Rough figures, taken from calculations and perturbed at random

Task: estimate the approximate HSE06 result for one Sc atom in place of a host Hf atom paired with F substituting for O at nearest-neighbour distance in monoclinic HfO2.
Answer: binding energy (positive if they attract) (F_O(0) + Sc_Hf(-1) → F_O–Sc_Hf(-1)) 0.45 eV